Properties predicted by machine learning for materials that may not exist (not calculations)

Q: What does an ML model of a dielectric-dependent hybrid with spin–orbit coupling give for the KTa0.5Nb0.5O3/Ba0.5Sr0.5TiO3 heterojunction, coherently strained to (001)-oriented Ba0.5Ca0.5ZrO3 (remark: this method failed a lab check)?
A: The valence band offset (first layer relative to the second layer) is -0.15 eV.

Q: What does ML-r2SCAN give for Ag as a dilute alloying solute in hexagonal Ti (#194)?
A: The solution energy referenced to the solute's elemental chemical potential is 0.43 eV.